A fitted model's guesses for materials that may not exist (not calculations).

At the ML-r2SCAN+rVV10 with HSE06 band edges level, Td-WTe2/BiOI monolayer (remark: this method failed a lab check) shows a Schottky barrier height for electrons of -0.10 eV. According to ML-r2SCAN+rVV10 with HSE06 band edges, monolayer α-In2Se3 (octahedral In down) on Ga(010) (remark: this method failed a lab check) has a Schottky barrier height for electrons of -0.27 eV. At the ML-r2SCAN+rVV10 with HSE06 band edges level, Cu(111)/MoSe2 monolayer (remark: this method failed a lab check) shows a Schottky barrier height for electrons of 0.60 eV. According to ML-r2SCAN+rVV10 with HSE06 band edges, Mg(10-10)/ZrSe3 monolayer (remark: this method failed a lab check) has a Schottky barrier height for electrons of 0.17 eV. According to ML-r2SCAN+rVV10 with HSE06 band edges, Ta(110)/SnS2 monolayer (remark: this method failed a lab check) has a Schottky barrier height for electrons of 1.09 eV. At the ML-r2SCAN+rVV10 with HSE06 band edges level, Cu(100)/SnSe2 monolayer (remark: this method failed a lab check) shows a Schottky barrier height for electrons of 0.14 eV. At the ML-r2SCAN+rVV10 with HSE06 band edges level, monolayer HfSe2 on VTe2 (remark: this method failed a lab check) shows a Schottky barrier height for electrons of 0.27 eV. According to ML-r2SCAN+rVV10 with HSE06 band edges, AuIn2(111)/PtS2 monolayer (remark: this method failed a lab check) has a Schottky barrier height for electrons of 0.81 eV. At the ML-r2SCAN+rVV10 with HSE06 band edges level, Os(0001)/WSSe monolayer (S side down) (remark: this method failed a lab check) shows a Schottky barrier height for electrons of 0.65 eV. At the ML-r2SCAN+rVV10 with HSE06 band edges level, monolayer BiOCl on Sb(01-12) (remark: this method failed a lab check) shows a Schottky barrier height for electrons of -0.17 eV. According to ML-r2SCAN+rVV10 with HSE06 band edges, TiSe2/SnS monolayer (remark: this method failed a lab check) has a Schottky barrier height for electrons of 1.88 eV. According to ML-r2SCAN+rVV10 with HSE06 band edges, Ti3C2Cl2/GaSe monolayer (remark: this method failed a lab check) has a Schottky barrier height for electrons of 1.24 eV. At the ML-r2SCAN+rVV10 with HSE06 band edges level, monolayer PbI2 on RuAl(110) (remark: this method failed a lab check) shows a Schottky barrier height for electrons of 0.72 eV. According to ML-r2SCAN+rVV10 with HSE06 band edges, Td-MoTe2/WSe2 monolayer (remark: this method failed a lab check) has a Schottky barrier height for electrons of 1.21 eV. At the ML-r2SCAN+rVV10 with HSE06 band edges level, Td-MoTe2/MoSi2N4 monolayer (remark: this method failed a lab check) shows a Schottky barrier height for electrons of 1.03 eV. According to ML-r2SCAN+rVV10 with HSE06 band edges, 1T-TaS2/PtS2 monolayer (remark: this method failed a lab check) has a Schottky barrier height for electrons of 0.96 eV. At the ML-r2SCAN+rVV10 with HSE06 band edges level, Pd(100)/ZrNCl monolayer (remark: this method failed a lab check) shows a Schottky barrier height for electrons of 0.20 eV. According to ML-r2SCAN+rVV10 with HSE06 band edges, ZrSiTe/PtSe2 monolayer (remark: this method failed a lab check) has a Schottky barrier height for electrons of 0.95 eV. At the ML-r2SCAN+rVV10 with HSE06 band edges level, Pt(111)/MoSi2N4 monolayer (remark: this method failed a lab check) shows a Schottky barrier height for electrons of 1.39 eV. At the ML-r2SCAN+rVV10 with HSE06 band edges level, NbN(100)/WSe2 monolayer (remark: this method failed a lab check) shows a Schottky barrier height for electrons of 0.32 eV. According to ML-r2SCAN+rVV10 with HSE06 band edges, Mo(111)/phosphorene monolayer (remark: this method failed a lab check) has a Schottky barrier height for electrons of 0.85 eV. According to ML-r2SCAN+rVV10 with HSE06 band edges, Bi(01-12)/Bi2Te3 monolayer (remark: this method failed a lab check) has a Schottky barrier height for electrons of -0.65 eV. According to ML-r2SCAN+rVV10 with HSE06 band edges, IrTe2/Bi2Se3 monolayer (remark: this method failed a lab check) has a Schottky barrier height for electrons of -0.40 eV. At the ML-r2SCAN+rVV10 with HSE06 band edges level, Ta(111)/TiS3 monolayer (remark: this method failed a lab check) shows a Schottky barrier height for electrons of 0.01 eV. According to ML-r2SCAN+rVV10 with HSE06 band edges, monolayer HfS2 on TiC(100) (remark: this method failed a lab check) has a Schottky barrier height for electrons of 0.26 eV. At the ML-r2SCAN+rVV10 with HSE06 band edges level, monolayer PdSe2 on NiTe2 (remark: this method failed a lab check) shows a Schottky barrier height for electrons of 0.92 eV. According to ML-r2SCAN+rVV10 with HSE06 band edges, TaC(100)/antimonene monolayer (remark: this method failed a lab check) has a Schottky barrier height for electrons of 0.45 eV. At the ML-r2SCAN+rVV10 with HSE06 band edges level, Pd(100)/antimonene monolayer (remark: this method failed a lab check) shows a Schottky barrier height for electrons of 1.02 eV. At the ML-r2SCAN+rVV10 with HSE06 band edges level, Pb(100)/Bi2Te3 monolayer (remark: this method failed a lab check) shows a Schottky barrier height for electrons of -0.73 eV. At the ML-r2SCAN+rVV10 with HSE06 band edges level, CuZn(110)/arsenene monolayer (remark: this method failed a lab check) shows a Schottky barrier height for electrons of 0.59 eV. According to ML-r2SCAN+rVV10 with HSE06 band edges, monolayer MoSi2N4 on VN(100) (remark: this method failed a lab check) has a Schottky barrier height for electrons of 0.17 eV. At the ML-r2SCAN+rVV10 with HSE06 band edges level, monolayer phosphorene on Ni(100) (remark: this method failed a lab check) shows a Schottky barrier height for electrons of 0.52 eV.